Learned estimates of DFT results for known or invented materials (not calculations)

crystal, space group, case, theory, remark, result
Pt(111) coating on CuAlO₂(011̄2), -, -, ML-r²SCAN+rVV10 with HSE06 band edges, -, Schottky barrier to the conduction band 2.2 eV
Mg₃Si₂Sn₃As₁₀, #6, -, ML-r²SCAN+rVV10, -, average electron effective mass 0.28 m_e
Pm-3m YZn(110) on Fm-3m HfO2(111), -, -, ML-r²SCAN+rVV10 with HSE06 band edges, this method failed a lab check, Schottky barrier to the conduction band 1.1 eV
Ti₂FeSn₂, #12, -, ML-DFT (r2SCAN), -, bulk modulus B_0 98 GPa
AlFe₃Cu₂TeSe₃, #9, -, ML-hybrid DFT (HSE06), -, estimated E_g 1.4 eV
amorphous La49Si23Hf17Ta11 oxide, -, -, ML-DFT (r2SCAN), a learned potential made the glass, total dielectric constant (electronic + ionic) 18
Ca₂RuAu₃(213̄4) slab, #166, -, ML-DFT (r2SCAN), -, E_surf 1.0 J m⁻²
a-Sn₂₄.₃W₄.₅In₃.₆O₆₇.₆, -, -, ML-r²SCAN+rVV10, a learned potential made the glass, Young's modulus E 112 GPa
ScIn2(AsO3)3, C2/c, "neutral O vacancy, O-rich", ML-DFT (r2SCAN), -, energy of formation 3.6 eV
ZrTe₂/1L SnS contact, -, -, ML-r²SCAN+rVV10 with HSE06 band edges, this method failed a lab check, Schottky barrier to the conduction band 1.8 eV
Zr2Sc3Ti4Sn3N3, P4/mmm, -, ML-DFT (r2SCAN), -, ħω_p 2.4 eV
Ni₂Si(100) contact on SnO₂(101), -, -, ML-r²SCAN+rVV10 with HSE06 band edges, this method failed a lab check, Schottky barrier to the conduction band 0.0 eV